Surrogate-model predictions

InGaZnO4 [P2/m], As on Zn's site next to Re on Ga's site, an ordered alloy | ML-predicted HSE06 (remark: shallow levels aren't counted) | (2+/+) thermodynamic transition level below the conduction band edge 0.49 eV
diamond cubic Si [#227], Al–Au defect pair (Al_Si–Au_Si) | ML-estimated HSE06 (remark: shallow levels aren't counted) | (-/2-) thermodynamic transition level below the conduction band edge 0.05 eV
4H-SiC, Ti dopant on a Si site neighboring an interstitial vanadium atom | surrogate HSE06 (remark: shallow levels aren't counted) | (+/0) thermodynamic transition level below the conduction band edge 1.07 eV
anatase (TiO₂), Be–Mn defect pair (Be_Ti–Mn_Ti) | ML-predicted HSE06 (remark: shallow levels aren't counted) | (2-/3-) thermodynamic transition level below the conduction band edge 1.07 eV